Estimates from a network trained on simulations for possibly hypothetical materials.

When amorphous Sb19Si18S40Se23 is calculated with ML-DFT-HSE06 (remark: a learned potential made the glass), the predicted energy gap excluding band tails is 2.7 eV.